Surrogate-model predictions for materials that may not exist:

We ran ML-r2SCAN with HSE06 band edges on a native tellurium interstitial in SnBaTeO₆ (P6̄c2) (in the growth limit that most favours this defect) (remark: further charges may be stable) and found that its formation energy with the Fermi level at midgap is 2.48 eV.
When a native tellurium interstitial in Zn₇CdTe₈ (F4̄3m) (in the growth limit that most favours this defect) is calculated with ML-r2SCAN with HSE06 band edges (remark: further charges may be stable), the formation energy with the Fermi level at midgap is 2.34 eV.
We ran an ML model of the study of a defect (r2SCAN, against HSE06's band edges, with one trapped carrier's self-interaction removed) on Si on Al's site in InAl3P4 (P-43m) (remark: further charges may be stable) and found that its defect formation energy E_f (E_F at midgap, most favorable chemical potentials) is 0.06 eV.
When S vacancy in KCrP2O5S2 (C2) (in the growth that favours it most) is calculated with ML-r2SCAN with HSE06 band edges (remark: further charges may be stable), the formation energy with the Fermi level at midgap is 1.28 eV.
When interstitial Cl in BaGe2P2 (P42mc) (in the growth that favours it most) is calculated with ML-r2SCAN with HSE06 band edges (remark: further charges may be stable), the formation energy with the Fermi level at midgap is 2.47 eV.
We ran ML-r2SCAN+rVV10 with HSE06 band edges on the hydrogen interstitial in HgMg₃S₄ (I4̄2m) (in the growth limit that most favours this defect) (remark: further charges may be stable) and found that its formation energy with the Fermi level at midgap is 1.21 eV.
We ran ML-r2SCAN+rVV10 with HSE06 band edges on indium on the antimony site in CuSbS₃ (R3̄) (in the growth limit that most favours this defect) (remark: further charges may be stable) and found that its formation energy with the Fermi level at midgap is 1.52 eV.
When C on As's site in Sr2Zn2As3 (C2/m) (in the growth that favours it most) is calculated with ML-r2SCAN with HSE06 band edges (remark: further charges may be stable), the formation energy with the Fermi level at midgap is 3.24 eV.
We ran an ML model of the study of a defect (r2SCAN+rVV10, against HSE06's band edges) on bismuth on the tellurium site in HgMg₃Te₄ (P4̄3m) (remark: further charges may be stable) and found that its defect formation energy E_f (E_F at midgap, most favorable chemical potentials) is 2.27 eV.
We ran ML-r2SCAN with HSE06 band edges on antimony on the germanium site in SnAg₂GeS₄ (Pmn2₁) (in the growth limit that most favours this defect) (remark: further charges may be stable) and found that its formation energy with the Fermi level at midgap is 1.02 eV.
When Te on Zn's site in MgZn2Te2S (Imm2) (in the growth that favours it most) is calculated with ML-r2SCAN with HSE06 band edges (remark: further charges may be stable), the formation energy with the Fermi level at midgap is 1.89 eV.
We ran ML-r2SCAN with HSE06 band edges on francium on the barium site in Sr₂BaO₃ (P3̄m1) (in the growth limit that most favours this defect) (remark: further charges may be stable) and found that its formation energy with the Fermi level at midgap is -0.20 eV.
We ran ML-r2SCAN with HSE06 band edges on the hydrogen interstitial in TiAg₂F₆ (P6̄2m) (in the growth limit that most favours this defect) (remark: further charges may be stable) and found that its formation energy with the Fermi level at midgap is 1.22 eV.
When interstitial H in CdP2 (P43212) is calculated with an ML model of the study of a defect (r2SCAN, against HSE06's band edges) (remark: further charges may be stable), the defect formation energy E_f (E_F at midgap, most favorable chemical potentials) is 1.55 eV.
When the niobium interstitial in Ga₄Sb₃As (P4̄3m) is calculated with an ML model of the study of a defect (r2SCAN+rVV10, against HSE06's band edges) (remark: further charges may be stable), the defect formation energy E_f (E_F at midgap, most favorable chemical potentials) is 3.21 eV.
When interstitial Cu in Ca5SnSe6 (P-3m1) is calculated with an ML model of the study of a defect (r2SCAN, against HSE06's band edges) (remark: further charges may be stable), the defect formation energy E_f (E_F at midgap, most favorable chemical potentials) is 1.49 eV.
We ran an ML model of the study of a defect (r2SCAN, against HSE06's band edges, with one trapped carrier's self-interaction removed) on Mg on Al's site in Gd6Al2IrO15 (Cm) (remark: further charges may be stable) and found that its defect formation energy E_f (E_F at midgap, most favorable chemical potentials) is 0.53 eV.
We ran ML-r2SCAN with HSE06 band edges on aluminum on the magnesium site in MgSeO₃ (Pnma) (in the growth limit that most favours this defect) (remark: further charges may be stable) and found that its formation energy with the Fermi level at midgap is 1.88 eV.
When the cobalt interstitial in ZnCu₂GeTe₄ (I4̄) (in the growth limit that most favours this defect) is calculated with ML-r2SCAN+rVV10 with HSE06 band edges (remark: further charges may be stable), the formation energy with the Fermi level at midgap is 1.81 eV.
We ran an ML model of the study of a defect (r2SCAN+rVV10, against HSE06's band edges) on the lithium interstitial in SnPbTe₂ (R3̄m) (remark: further charges may be stable) and found that its defect formation energy E_f (E_F at midgap, most favorable chemical potentials) is 0.79 eV.
When the hydrogen interstitial in ZnCu₂SiTe₄ (Pc) is calculated with an ML model of the study of a defect (r2SCAN, against HSE06's band edges) (remark: further charges may be stable), the defect formation energy E_f (E_F at midgap, most favorable chemical potentials) is 1.42 eV.
When a selenium-on-tellurium antisite in Al₂Te₂Se (R3̄m) (in the growth limit that most favours this defect) is calculated with ML-r2SCAN+rVV10 with HSE06 band edges (remark: further charges may be stable), the formation energy with the Fermi level at midgap is 0.05 eV.
When zinc on the indium site in InMg₂AgTe₄ (Cm) is calculated with an ML model of the study of a defect (r2SCAN+rVV10, against HSE06's band edges) (remark: further charges may be stable), the defect formation energy E_f (E_F at midgap, most favorable chemical potentials) is 0.29 eV.